# Properties predicted by machine learning for real and hypothetical materials (not simulated directly)

Compound, Functional, Remark, Result
ZnWO4 (010)/SrCaSi (100) junction, ML-r2SCAN+rVV10 with HSE06 band edges, -, valence-band edge of ZnWO4 above that of SrCaSi -3.9 eV
R-3m RbLuO2(0001) on R-3m Ba3V2O8(01-12), ML-r2SCAN+rVV10 with HSE06 band edges, -, valence-band edge of RbLuO2 above that of Ba3V2O8 4.1 eV
InS (100)/In2O3 (110) junction, ML-r2SCAN+rVV10 with HSE06 band edges, -, valence-band edge of InS above that of In2O3 0.9 eV
Pca21 ZrO2(100) on P-3m1 Pr2O3(01-11), ML-r2SCAN+rVV10 with HSE06 band edges, 4f levels left out, valence-band edge of ZrO2 above that of Pr2O3 -0.8 eV
Lu2WO6 (001)/La2SiO5 (100) junction, ML-r2SCAN+rVV10 with HSE06 band edges, -, valence-band edge of Lu2WO6 above that of La2SiO5 -0.2 eV
"P-3m1 MgCl2(0001) on I-42d CuInS2(110), fit 2", ML-r2SCAN+rVV10 with HSE06 band edges, -, valence-band edge of MgCl2 above that of CuInS2 -3.3 eV
ScPdSb (110)/monoclinic BiVO4 (010) junction, ML-r2SCAN+rVV10 with HSE06 band edges, -, valence-band edge of ScPdSb above that of BiVO4 3.0 eV
cubic GeTe (100)/Sc2O3 (100) junction, ML-r2SCAN+rVV10 with HSE06 band edges, -, valence-band edge of GeTe above that of Sc2O3 3.9 eV